Learned estimates of DFT results:

formula  symmetry  case  theory  remark  result
P-3m1 SrMg2As2(10-11) on P63/mmc MoTe2(0001)  -  -  ML-r2SCAN+rVV10 with HSE06 band edges  -  ΔEv (SrMg2As2 relative to MoTe2) 0.8 eV
CaYGe3  Cmcm, No. 63  (170) slab  ML-r2SCAN  -  vacuum work function 3.7 eV
Sr5Sn2As6  Pbam, No. 55  strontium vacancy migration, ion charge: 2, path: the easiest  ML-r2SCAN+rVV10 on a learned potential's paths  -  migration energy 0.7 eV
SrLa3Nb3O14  P21  -  ML-HSE06  -  electronic dielectric constant 4.2
C4Ag10CoTlCl2O7  P2/c, No. 13  -  ML-r2SCAN+U+rVV10  -  hole effective mass 1.1 m₀
CuCa2(PO4)2  P-1, No. 2  (010) slab, from the bulk band edges  ML-HSE06  -  ionization energy 7.8 eV
BL AgAlP2Se6  -  -  ML-r2SCAN+rVV10  this method failed a lab check  ideal work of separation 0.26 J/m2
amorphous Zn81W19 oxide  -  -  ML-r2SCAN+rVV10  a learned potential made the glass  mass density 6.0 g/cc
amorphous Al36H32Hf32 oxynitride with 7% N  -  -  ML-r2SCAN+rVV10  a learned potential made the glass  energy of formation from the elements -2.9 eV atom⁻¹
Y2Pt3PAl4  P-4m2, No. 115  -  ML-r2SCAN  -  plasma frequency ωp 4.4 eV
Li4Rh2B  I4/mmm, No. 139  -  ML-r2SCAN  -  plasma frequency ωp 4.7 eV
In2Cu3Bi2Au3  R3  -  ML-r2SCAN  -  enthalpy of formation 0.0 eV atom⁻¹
ScSbSe3  R-3, No. 148  neutral antimony monovacancy (V_Sb), Sb-rich growth conditions  ML-r2SCAN+rVV10  -  energy of formation 1.2 eV
BL LuTe3  -  -  ML-r2SCAN+rVV10  this method failed a lab check  ideal work of separation 0.39 J/m2
ZnHfCr4Dy16Li16  P-3m1, No. 164  -  ML-r2SCAN+rVV10  -  bulk modulus B 34 GPa
Ba2PtAu6Bi  I-4m2, No. 119  -  ML-r2SCAN  -  bulk modulus B 76 GPa